# A fitted model's guesses for known or invented materials (not simulated directly)

a CaLaMgO6Sb(010) slab (space group Pc, #7) was studied in ML-r²SCAN+rVV10, where its surface energy γ equals 1.61 J/m^2.
Within ML-r2SCAN, a Mg6O2SSe2Te(102) slab (space group P2_1/c, #14) is found to have a surface energy γ of 0.54 J/m^2.